formula & functional & work of adhesion W$_{adh}$ for rigid separation [J m⁻²] \\
\hline
monolayer PdS$_{2}$ contacted by Ta(110) & ML-r2SCAN+rVV10 & 6.4 \\
monolayer ZrS$_{3}$ contacted by TaN(100) & ML-r2SCAN+rVV10 & 3.9 \\
monolayer HfS$_{2}$ contacted by ZrSiS & ML-r2SCAN+rVV10 & 0.3 \\
monolayer PtS$_{2}$ contacted by PdTe$_{2}$ & ML-r2SCAN+rVV10 & 0.3 \\
monolayer phosphorene on Cd(10-10) & ML-r2SCAN+rVV10 & 0.5 \\
monolayer SnS$_{2}$ contacted by Al(111) & ML-r2SCAN+rVV10 & 6.7 \\
monolayer MoSSe (S side down) on Tl(0001) & ML-r2SCAN+rVV10 & 0.5 \\
monolayer SnS$_{2}$ contacted by TaC(100) & ML-r2SCAN+rVV10 & 1.3 \\
monolayer GaS on Al(100) & ML-r2SCAN+rVV10 & 0.3 \\
monolayer MoSSe (S side down) contacted by CoSi$_{2}$(111) & ML-r2SCAN+rVV10 & 0.4 \\
monolayer Sb2Te3 on NiSi2(110) & ML-r2SCAN+rVV10 & 0.6 \\
monolayer GaS contacted by Co(0001) & ML-r2SCAN+rVV10 & 0.9 \\
monolayer SnSe contacted by Mg(0001) & ML-r2SCAN+rVV10 & 0.7 \\
monolayer GeS contacted by Pt(110) & ML-r2SCAN+rVV10 & 3.7 \\
monolayer BiOI contacted by In(101) & ML-r2SCAN+rVV10 & 0.3 \\
monolayer SnSe$_{2}$ contacted by Ag(110) & ML-r2SCAN+rVV10 & 1.1 \\